Q: What does ML-DFT (r2SCAN) give for a neutral Sc vacancy in Sc7Pd2Se2 [Imm2] (Sc-rich)?
A: The defect formation energy is 1.56 eV.

Task: estimate the ML-HSE06+SOC result for the GaAs1−xSbx (x = 0.75)/GaAs1−xSbx (x = 0.3125) heterojunction, (001) orientation, at the in-plane lattice constant of InP (remark: this method failed a lab check).
Answer: ΔE_v (first layer relative to the second layer) 0.28 eV

Task: estimate the ML-DFT (r2SCAN) result for W3N [P-6m2].
Answer: electron-phonon resistivity at 300 K 16.1 uOhm cm

Q: What does ML-DFT (r2SCAN) give for SrMn3O6 [Cm]?
A: The bulk modulus B_0 is 109 GPa.

Q: What does ML-DFT (r2SCAN) give for crystalline Ta3BiN4 on amorphous ZrO2 with 2 O/nm² between them (remark: a learned potential made the glass; this method failed a lab check)?
A: The WF_eff is 4.25 eV.

Task: estimate the ML-r²SCAN+rVV10 result for the C54 RuAl2(111)/hexagonal BaAgP(10-10) interface (remark: this method failed a lab check).
Answer: ideal work of separation 1.46 J/m^2

Task: estimate the ML-DFT (r2SCAN) result for LiLaTa7TlMo [I4mm].
Answer: predicted E_gap 0.00 eV

Task: estimate the ML-hybrid DFT (HSE06) result for Zn2PN3 [Cmc21].
Answer: high-frequency relative permittivity 4.82

Q: What does ML-DFT (r2SCAN) give for a Hf3Sb/a-HfO2 gate stack (remark: a learned potential made the glass; this method failed a lab check)?
A: The WF_eff is 3.44 eV.

Q: What does ML-r²SCAN+rVV10 give for C14H8P2 [C2/c]?
A: The CBM effective mass is 2.75 m0.

Q: What does ML-r²SCAN with HSE06 band edges give for the interface between NbPt2 and diamond(111) (remark: this method failed a lab check)?
A: The Schottky barrier height for electrons is 4.17 eV.

Q: What does ML-r²SCAN+rVV10 with HSE06 band edges give for P21/c SrBiO3(010) on Fm-3m SnTe(110)?
A: The ΔE_v (film relative to the substrate) is -1.30 eV.

Q: What does ML-DFT (r2SCAN) give for YNiCuGe2 [I-4m2]?
A: The ħω_p is 5.31 eV.

Task: estimate the ML-r²SCAN with HSE06's shift result for amorphous In17S68Se15 (remark: a learned potential made the glass; this method failed a lab check).
Answer: predicted Tauc bandgap E_g 1.81 eV

Task: estimate the ML-r²SCAN, quasi-harmonic to first order result for K3ErF6 [Ccc2].
Answer: r²SCAN orientation-averaged coefficient of linear thermal expansion at room temperature 25.1 10⁻⁶/K

Q: What does ML-r²SCAN+rVV10 with HSE06 band edges give for the GaS monolayer/Pd(100) interface (remark: this method failed a lab check)?
A: The Schottky barrier height for electrons is 1.15 eV.